Neural-network predictions.

We ran ML-r2SCAN+rVV10 shifted to the HSE06 gap on Ba3V2Se8 in R-3m, #166 and found that its direct optical absorption coefficient α at λ = 589 nm is 14.8 per μm.